Estimated by a model fitted to DFT

monoclinic hafnia (P21/c), K_Hf–Ta_Hf pair by ML-predicted HSE06 => binding energy of the complex (isolated defects minus complex) for Fermi level in the middle of the gap 0.94 eV
zinc-blende silicon carbide, Li_C–Zr_Si pair by ML-HSE06 => binding energy of the complex (isolated defects minus complex) for (Li_C–Zr_Si) (q = +1) formed from Li_C (q = +1) + Zr_Si (q = 0) 0.9 eV
beta-silicon nitride (P63/m), As_N–Na_i pair by surrogate HSE06 (remark: shallow levels aren't counted) => transition level (1+/1−) above E_v 4.39 eV
silicon, Cr_Si–K_i pair by estimated HSE06 => binding energy of the complex (isolated defects minus complex) for neutral defects 0.33 eV
corundum aluminum oxide, migration of the Sb interstitial, charge state +1 by surrogate r2SCAN => migration barrier 1.98 eV
gallium(III) nitride, Na_Ga–Sn_Ga pair by ML-predicted HSE06 (remark: shallow levels aren't counted) => acceptor level (0/1−) above E_v 0.76 eV
ordered Hf0.5Zr0.5O2 (Pc), W_Hf–Co_i pair, alloy with ordered site occupancy by ML-estimated HSE06 => binding energy of the complex (isolated defects minus complex) for (W_Hf–Co_i) (q = +1) formed from W_Hf (q = 0) + Co_i (q = +1) 0.43 eV
quartz (silicon dioxide) (P3221), Ag_Si–F_O pair by surrogate HSE06 => binding energy of the complex (isolated defects minus complex) for (Ag_Si–F_O) (q = -1) formed from Ag_Si (q = -2) + F_O (q = +1) 4.16 eV
monoclinic zirconium dioxide, C_Zr–F_i pair by ML-HSE06 (remark: shallow levels aren't counted) => donor level (1+/0) below E_c 4.35 eV
tetragonal germania, In_Ge–Zn_Ge pair by ML-HSE06 (remark: shallow levels aren't counted) => donor level (1+/0) above E_v 0.12 eV
wurtzite ZnO (P63mc), B on Zn's site next to Ga on Zn's site by estimated HSE06 => binding energy of the complex (isolated defects minus complex) for (B_Zn–Ga_Zn) (q = +2) formed from B_Zn (q = +1) + Ga_Zn (q = +1) -0.47 eV
gallium antimonide, migration of the Pt interstitial, charge state 0 by ML-estimated r2SCAN => migration barrier 0.56 eV
aluminum nitride, As_N–Li_Al pair by ML-predicted HSE06 => binding energy of the complex (isolated defects minus complex) for neutral defects 2.94 eV
ZnTe (F-43m), B migration by the vacancy mechanism, zinc-blende, on Zn's site, paired with a vacancy of Zn, charge -1 by ML-r2SCAN => migration barrier 1.85 eV
rhombohedral perovskite LAO, In_La–K_i pair by ML-HSE06 => binding energy of the complex (isolated defects minus complex) for Fermi level at the conduction band minimum 0.35 eV